Machine-learning estimates, not calculations

[ML-r2SCAN+rVV10] P63/mmc Ti(0001) on Cmc21 Rb2S3(110) (remark: this method failed a lab check: work of separation): work of separation W_sep = 2.5 J m⁻²
[ML-r2SCAN+rVV10] cubic GaAs(110)/orthorhombic LaScO3(001) interface: work of separation W_sep = 1.41 J m⁻²
[ML-r2SCAN+rVV10] Fm-3m CaF2(111) on Pn-3m Cu2O(111): work of separation W_sep = 0.8 J m⁻²
[ML-r2SCAN+rVV10] orthorhombic CaTiO3(010)/cubic Ge(100) interface: work of separation W_sep = 0.9 J m⁻²